Rough figures, taken from calculations and perturbed at random.

Property: migration barrier (in all three dimensions); system: diffusion of indium-site gallium via indium vacancies in bixbyite indium oxide (q=-3); approximate r2SCAN meta-GGA value: 1.46 eV.
Estimated migration barrier (in all three dimensions) for zirconium hopping between interstitial positions in zinc-blende boron nitride (q=+4) (remark: In r2SCAN a form with the displaced host atom further from the guest, or the host further rearranged, lies up to 0.6 eV below the lowest compact form) (approximate HSE06 hybrid DFT): about 4.2 eV.
The approximate HSE06 hybrid DFT value of the migration barrier (in all three dimensions) for nitrogen hopping between interstitial positions in bixbyite yttrium oxide (q=-3) (remark: In r2SCAN a form with the displaced host atom further from the guest, or the host further rearranged, lies up to 0.3 eV below the lowest compact form) is 1.94 eV.
Going by approximate r2SCAN meta-GGA, the migration barrier (along [0 1 0]) for diffusion of oxygen-site carbon via oxygen vacancies in zircon-type hafnium silicate (q=-2) (remark: At the highest saddle the closed shell isn't the lowest electronic state) should be 3.92 eV.
Note on manganese hopping between interstitial positions in zinc-blende boron arsenide (q=0, unpaired electrons: 3): migration barrier (in all three dimensions) with approximate r2SCAN meta-GGA is 1.75 eV.
